Surrogate-model predictions

With estimated HSE06, we obtain for the -4 state of substitutional Zn on the Si sublattice diffusing with a Si vacancy in SiC in P63mc (4H) a kinetic barrier to long-range diffusion of 3.61 eV.

Calculations on F on O's site next to interstitial vanadium (V, which isn't a vacancy) in monoclinic HfO2 in P21/c with surrogate DFT-HSE06 yield a binding energy (positive if they attract) (between neutral defects) of 1.08 eV.

With estimated HSE06, we obtain for a complex of Ca replacing a Si atom and a Cr atom at an interstitial site in silicon (remark: shallow levels aren't counted) a transition level above valence band (0/-1) of 0.89 eV.